Neural-network predictions (not simulated directly)

formula; space group; case; theory; c-axis lattice thermal conductivity [W/m-K]
Ba8SrMn4CdO18; P321; calculated at 300 K; ML-r²SCAN+U; 3.0
Sr3Li6Mn2O9; P-6m2; calculated at 300 K; ML-r²SCAN+U; 3.2
Sr3CoSb2O9; C2/m; calculated at 300 K; ML-r²SCAN+U; 2.6
Sm6LuScN8; P2/c; at 300 K; ML-DFT-r2SCAN; 4